formula	space group	system	functional	remark	result
amorphous Se0.7As0.14Sb0.08Sn0.08	-	-	ML-r²SCAN+rVV10	a learned potential made the glass	Young's modulus 16.5 GPa
amorphous silicon magnesium scandium oxynitride (Mg/(Si+Mg+Sc) = 0.32, Sc/(Si+Mg+Sc) = 0.19, N/(N+O) = 0.17)	-	-	ML-DFT (r2SCAN)	a learned potential made the glass	estimated gap with tail states 3.45 eV
amorphous Y0.42Al0.35Sr0.23O1.39	-	-	ML-DFT (r2SCAN)	a learned potential made the glass	formation energy -3.38 eV/atom
Ca3MoO6	No. 14	interstitial phosphorus (P_i)	an ML model of the study of a defect (r²SCAN, against HSE06's band edges)	further charges may be stable	defect's formation energy in mid-gap, under the growth that favours it -0.96 eV
Lu15ScO16S8	No. 8	-	ML-r²SCANh	-	estimated band gap 3.72 eV
Pd	-	dilute-limit As incorporation	ML-DFT (r2SCAN)	-	heat of solution from its element -0.95 eV
amorphous Sn49In39Ga12 oxide	-	-	ML-r²SCAN+rVV10	a learned potential made the glass	density 6.60 g/cm³
a-ZrO2 with a crystalline LaN overlayer	-	-	ML-DFT (r2SCAN)	a learned potential made the glass	unrelaxed work of separation 2.52 J/m²
RhSnS	P21/c	F on S's site	ML-r²SCAN with HSE06 band edges	further charges may be stable	transition level above valence band (+1/0) 0.29 eV
amorphous Ge7Te68Se25	-	-	ML-r²SCAN+rVV10	a learned potential made the glass	Young's modulus 17.8 GPa
Mg2FeSn2As8	P21	Mg and Sn on each other's sites, charge: 0	ML-DFT (r2SCAN)	-	energy to exchange two nearby atoms 0.62 eV
Nd2MoTe4O14	No. 2	antimony substitutional on tellurium (Sb_Te)	an ML model of the study of a defect (r²SCAN, against HSE06's band edges)	further charges may be stable	defect's formation energy in mid-gap, under the growth that favours it 0.73 eV
Au	Fm-3m	dilute Mn solute	ML-DFT (r2SCAN)	-	heat of solution from its element -0.88 eV
SnBi3As4O4	No. 2	(100) slab	ML-RPBE	-	adsorption energy of H by RPBE 0.03 eV
SiGe(110) with a Mo3S4 overlayer	-	-	ML-DFT (r2SCAN)	-	interface energy 0.77 J/m²
AgMg2AlTe4	No. 121	aluminum vacancy (V_Al)	ML-hybrid DFT (HSE06)	further charges may be stable	transition level above valence band (+1/0) 0.68 eV
SrBi2Ta2O9(110)/KHoS2(0001) interface	-	-	ML-r²SCAN+rVV10 with HSE06 band edges	4f levels left out	valence offset (film less substrate) -2.16 eV
InAs–a-Nd0.7Tb0.3O1.5 interface	-	-	ML-r²SCAN with hybrid band edges	a learned potential made the glass; this method failed a lab check; 4f levels left out	electron barrier 3.03 eV
Mg4BeS5	No. 119	-	ML-DFT (r2SCAN)	-	mean linear thermal expansion at 300 K 5.8 ppm/K
MgS(100) grown on Cu(110), lattice match 3	-	-	ML-r²SCAN+rVV10	this method failed a lab check	work of separation 1.19 J/m²
AgIn5Se4S4	No. 111	-	ML-r²SCAN and r²SCAN+rVV10	-	static permittivity 10.5
Ba2HgAs2	Cmc21	at 300 K	ML-r²SCAN+rVV10	-	isotopically pure lattice thermal conductivity 1.02 W/(m K)
Pt2Si(100)/K2O(111) stack	-	-	ML-r²SCAN+rVV10 with HSE06 band edges	this method failed a lab check	electron barrier 2.49 eV
amorphous Te0.43Ge0.4Sb0.17	-	-	ML-r²SCAN+rVV10	a learned potential made the glass	formation energy 0.09 eV/atom
In3W2Se7	No. 174	(21-30) slab	ML-r²SCAN+rVV10	-	ionization energy 4.95 eV
AlGaN2(000-1) with a PdSb2 overlayer	-	-	ML-DFT (r2SCAN)	-	interface energy 2.25 J/m²
Cmcm Hf3AlN(021) on Pbcn CaB2O4(101)	-	-	ML-r²SCAN+rVV10	this method failed a lab check	work of separation 1.29 J/m²
amorphous S0.8Ge0.11P0.09	-	-	ML-DFT (r2SCAN)	a learned potential made the glass	static dielectric constant 5.48
I in Ta at 750 K	-	-	ML-DFT (r2SCAN)	-	free energy of segregation to grain boundaries -1.22 eV
Ca2AgIn5	No. 63	(100) slab	ML-RPBE	-	adsorption energy of N by RPBE 0.17 eV
Sn3O5	No. 15	-	ML-r²SCAN+rVV10	-	bulk modulus 99 GPa
LaY2Mg6	No. 191	-	ML-DFT (r2SCAN)	-	estimated band gap 0.00 eV